# Learned estimates of DFT results for possibly hypothetical materials

Within ML-r2SCAN meta-GGA, amorphous W78Hf22 (remark: a learned potential made the glass) is found to have a density of 16.55 g/cm³. Within ML-r2SCAN meta-GGA, amorphous Cu92Au6P2 (remark: a learned potential made the glass) is found to have a density of 9.48 g/cm³. Within ML-r2SCAN+rVV10, non-crystalline Y0.77Mg0.23O1.38 (remark: a learned potential made the glass) is found to have a density of 4.76 g/cm³. Within ML-r2SCAN+rVV10, non-crystalline Zr0.77Al0.12Hf0.11O1.94 (remark: a learned potential made the glass) is found to have a density of 5.77 g/cm³. Within ML-r2SCAN+rVV10, non-crystalline Ga0.51Ge0.18Te0.31 (remark: a learned potential made the glass) is found to have a density of 5.42 g/cm³. Within ML-r2SCAN+rVV10, amorphous N82Ge9Mg9 oxide (remark: a learned potential made the glass) is found to have a density of 3.33 g/cm³. amorphous Ti43Zr40Ni17 oxide was studied in ML-r2SCAN+rVV10 (remark: a learned potential made the glass), where its density equals 4.86 g/cm³. Within ML-r2SCAN+rVV10, non-crystalline Ge0.31Si0.13As0.22Te0.34 (remark: a learned potential made the glass) is found to have a density of 4.97 g/cm³. a-W0.4Zn0.37Al0.23 was studied in ML-r2SCAN meta-GGA (remark: a learned potential made the glass), where its density equals 11.28 g/cm³. Within ML-r2SCAN+rVV10, non-crystalline Ge0.17Si0.59Se0.24 (remark: a learned potential made the glass) is found to have a density of 3.62 g/cm³. amorphous Se12Ge3In85 was studied in ML-r2SCAN+rVV10 (remark: a learned potential made the glass), where its density equals 6.38 g/cm³. non-crystalline Si0.17Sb0.25Te0.58 was studied in ML-r2SCAN+rVV10 (remark: a learned potential made the glass), where its density equals 5.13 g/cm³. non-crystalline In0.1Ge0.05Sb0.04Se0.81 was studied in ML-r2SCAN+rVV10 (remark: a learned potential made the glass), where its density equals 4.68 g/cm³. Within ML-r2SCAN+rVV10, non-crystalline Sn0.08As0.46Sb0.11Te0.35 (remark: a learned potential made the glass) is found to have a density of 5.56 g/cm³. non-crystalline Ti0.8W0.2O2.2 was studied in ML-r2SCAN+rVV10 (remark: a learned potential made the glass), where its density equals 4.60 g/cm³. Within ML-r2SCAN+rVV10, non-crystalline Si0.74La0.26O1.87 (remark: a learned potential made the glass) is found to have a density of 3.50 g/cm³.